* CuC5NH3I4 (P-1, #2): ML-r2SCAN+rVV10 shifted to the HSE06 gap absorption coefficient at 589 nm from direct transitions 1.6 per μm
* W5Ta4Ti (P4/mmm, #123): ML-r²SCAN solar absorptance at zero transmittance 34.7 %
* Zn4CuSc3 (Pmmm, #47): ML-r²SCAN density 5.64 g/cm3
* Ga2SiTe5 (F-43m): ML-r2SCAN+SOC conduction-band spin-splitting coefficient α 0.3175 eV Å
* YVO2(SeO3)2 (P21/m): ML-r²SCAN energy separation between the two lowest conduction bands 0.02 eV
* BaRu2AuN (Cmcm): ML-r²SCAN solar absorptance at zero transmittance 44.2 %
* BaAgP (P213): ML-r2SCAN+rVV10 estimated rate of change of the minimum vertical gap with the natural logarithm of volume -0.24 eV
* GaLa3O6 (Cmc21, #36), Sn-on-Ga substitution (Sn(Ga)), growth conditions most conducive to defect formation: ML-r2SCAN with HSE06 band edges (remark: further charges may be stable) formation energy E_f of the defect with charge -1 for a Fermi level at the top of the valence band 4.75 eV
* Sr6Ba8Te3Se9S2 (Imma, #74): ML-r2SCAN and r2SCAN+rVV10 optical birefringence 0.012
* SnKCsH2 (R3m, #160): ML-r2SCAN+rVV10 hole effective mass in the ab plane 1.16 mₑ
* PdSrTe(10-12) (P63/mmc, #194): ML-r2SCAN+rVV10 estimated surface band gap 0.21 eV
* Mn2NdMg (Pnma, #62): ML-r²SCAN average speed of sound 2.70 km s⁻¹